Machine-learning estimates for possibly hypothetical materials (not simulated directly)

MgTe (F-43m), Ge on Mg's site, in the growth that favours it most; ML-r2SCAN+rVV10 with HSE06 band edges (remark: further charges may be stable); defect formation energy at mid-gap: 1.3 eV
Cu<sub>2</sub>ZnScS<sub>4</sub> (No. 121); ML-r2SCAN meta-GGA; ΔH<sub>f</sub>: -0.9 eV atom⁻¹
SrOsTeO<sub>6</sub>(2-1-11) (No. 149); ML-r2SCAN meta-GGA; ionization potential (IP): 5.1 eV
Nb<sub>2</sub>SnRh<sub>2</sub>O<sub>9</sub> (No. 92); ML-r2SCAN, quasi-harmonic to first order; r2SCAN-calculated average linear thermal expansivity at T = 300 K: 5 10⁻⁶/K
P-3m1 SnS2(0001) on C2/c Ta2O5(100); ML-r2SCAN+rVV10 (remark: this method failed a lab check); work of separation: 0.3 J m-2
Pnma Sr3GeO(010) on P-6m2 WC(10-10); ML-r2SCAN+rVV10 (remark: this method failed a lab check); work of separation: 1.9 J m-2
non-crystalline TeO<sub>2</sub>–Al<sub>2</sub>O<sub>3</sub> (94.7 mol% TeO<sub>2</sub>, 5.3 mol% Al<sub>2</sub>O<sub>3</sub>); ML-r2SCAN+rVV10 (remark: a learned potential made the glass); formation energy: -1.3 eV atom⁻¹
TaCoB<sub>2</sub>(210) (No. 62); an ML model of the study of adsorption in HSE06 (starting from r2SCAN's structures); H adsorption energy (HSE06): -0.9 eV